| compound | symmetry | case | theory | remark | result |
|---|---|---|---|---|---|
| Cr2ZrN4 | Pbcn | (111) surface, from the bulk band edges | ML-HSE06 | - | valence band maximum below the vacuum level 5.03 eV |
| Al1 As5 Ga4 | R3m | As on the Ga site (As_{Ga}) | ML-r2SCAN+rVV10 with HSE06 band edges | further charges may be stable | transition level ε(+/0) measured from the VBM 0.83 eV |
| C3 Ca3 Ni2 O12 Sr1 | Immm | - | ML-r²SCAN | - | εs 11.6 |
| junction between Al0.1875Ga0.8125N and Mg0.25Cd0.0625Zn0.6875O, pseudomorphic on Al0.1875Ga0.8125N(10−10) | - | - | ML-HSE06 + spin-orbit coupling | this method failed a lab check | valence-band offset (first layer minus the second layer) -0.01 eV |
| BaCaF4 | I41/a | - | ML-HSE06 | - | predicted electronic band gap 9.04 eV |
| Bi1 Ca2 Ga1 Ge3 Ni1 | P3m1 | - | ML-PBEsol | - | intrinsic resistivity at 300 K 44.7 μΩ·cm |
| amorphous Ta65Li35 oxide | - | - | ML-r2SCAN with HSE06's shift | a learned potential made the glass; this method failed a lab check | predicted Tauc band gap 4.74 eV |
| Mg1 P2 | C2/c | - | ML-r²SCAN | - | predicted electronic band gap 1.15 eV |
| Ba2La2Se3 | I-43d | (411) surface | ML-r²SCAN | - | hydrogen adsorption energy calculated with the r²SCAN functional -0.97 eV |
| amorphous Zr43Sr31Al21La5 oxynitride with 38% N | - | - | ML-r2SCAN+rVV10 | a learned potential made the glass | material density 4.71 g/cm³ |
| Ag2 Mg1 O12 P2 V2 | P-1 | - | ML-r²SCAN | - | predicted electronic band gap 1.50 eV |
| MoTe2(001) [P21/m]/Te2O5(001) [P21] interface | - | - | ML-r2SCAN+rVV10 with HSE06 band edges | this method failed a lab check | ΦBn 0.36 eV |
| amorphous Hf84La16 oxynitride with 65% N | - | - | ML-r2SCAN+rVV10 | a learned potential made the glass | Young's modulus (Y) 144 GPa |
| glassy 44.1HfO2-42.9TiO2-13La2O3 (mol%) | - | - | ML-r²SCAN | a learned potential made the glass | ε(0) 23.2 |
| SrMnFe4I10F4 | P21/m | - | ML-r2SCAN+U | - | predicted electronic band gap 1.44 eV |
| Ca4 Mg1 Ti1 | Pmna | - | ML-r²SCAN | - | shear modulus 12.1 GPa |